Learned estimates of DFT results for possibly hypothetical materials:

PbSn7O16 (space group P2), Co on Sn's site by an ML model of the study of a defect (r²SCAN, against HSE06's band edges) (remark: further charges may be stable) => defect formation energy at mid-gap under the most favorable growth conditions 2.0 eV
InAs/MgSe on MgSe(110) by ML-HSE06+SOC (remark: this method failed a lab check) => conduction band offset (MgSe relative to InAs) 1.2 eV
β-In0.25Ga1.75O3/β-Al1.25Ga0.75O3 on β-Al0.5Ga1.5O3(−201) by an ML model of a dielectric-dependent hybrid+SOC (remark: this method failed a lab check) => valence band offset (β-In0.25Ga1.75O3 relative to β-Al1.25Ga0.75O3) 0.5 eV
melt-quenched amorphous SiYAlON (18.6 at.% Si, 13.8 at.% Y, 8.1 at.% Al, 38.7 at.% O and 20.8 at.% N) by an ML model of a learned potential => mass density ρm 3.8 g/cm^3
a-Hf0.5Mg0.5O0.91N0.39/germanium insulator-semiconductor interface by ML-r²SCAN with hybrid band edges (remark: a learned potential made the glass; this method failed a lab check) => conduction band offset (CBO, barrier for electrons) 2.2 eV
MgBr4·5H2O (space group C2/c, No. 15) by ML-r²SCAN+rVV10 => electron effective mass 0.4 m_e
cubic MgSe2(110) on a cubic calcium oxide (100) substrate by ML-r²SCAN+rVV10 (remark: this method failed a lab check) => work of separation 0.6 J/m²
YbH10C12ClO5 (space group P-1, No. 2) by ML-DD-r²SCANH with spin-orbit coupling => estimated bandgap energy 4.2 eV
scandium monoselenide/InGaP2(001) Schottky contact by ML-r²SCAN with HSE06 band edges (remark: this method failed a lab check) => ΦBn 0.8 eV
amorphous Mg69Fe31 oxide by ML-r2SCAN meta-GGA (remark: a learned potential made the glass) => static dielectric constant ε0 12
LiC12N12(N3) (space group Amm2, No. 38) by ML-r²SCAN+rVV10 => ΔHf 0.2 eV per atom
gallium(010)/single-layer WSi2N4 junction by ML-r²SCAN+rVV10 => unrelaxed interfacial cleavage energy 0.3 J/m²
Sc3C (space group P-3m1), (01-12) surface by ML-r²SCAN+D4 => electron work function 3.1 eV
cubic trivanadium silicide (100) on a cubic zinc gallate (110) substrate by ML-r²SCAN+rVV10 (remark: this method failed a lab check) => work of separation 3.1 J/m²
Zr3Nb3Cr8Si8 (space group Pm-3m) by ML-r2SCAN meta-GGA => K0 150 GPa
Mg3BiSb5 (space group I212121, No. 24), at 300 kelvin by ML-r²SCAN+rVV10 => lattice contribution to thermal conductivity in the isotopically pure limit 1.9 W m-1 K-1
(511) Ca3Zr2O7 surface (space group Cmcm, No. 63) by ML-r²SCAN+rVV10 => γ_surf 1.4 J/m²
skutterudite cobalt triphosphide, Te-on-P substitution (Te(P)), Δμ at the growth limit of lowest defect ΔHf by ML-r²SCAN with HSE06 band edges (remark: further charges may be stable) => formation energy with the Fermi level at midgap 1.8 eV
zirconium monosilicide/AlGaN2(000-1) Schottky contact by ML-r2SCAN meta-GGA => interfacial energy 0.6 J/m²
(001) Zr6Nb2Co2Pd5Pt surface (space group P42/n, No. 86) by ML-r2SCAN meta-GGA => γ_surf 1.9 J/m²
Zn4Pd3Cu (space group Im-3m, No. 229) by ML-r2SCAN meta-GGA => K0 150 GPa
gallium oxide (space group C2/m, No. 12), Sr-on-Ga substitution (Sr(Ga)) by an ML model of the study of a defect (r²SCAN, against HSE06's band edges) (remark: further charges may be stable) => defect formation energy at mid-gap under the most favorable growth conditions 3.0 eV
(001) La8PdZn2 surface (space group C2/m, No. 12) by ML-RPBE => RPBE adsorption energy of N -2.2 eV
(100) Mg3TeIr3Pt2 surface (space group I4/mmm, No. 139) by ML-r2SCAN meta-GGA => electron work function 4.4 eV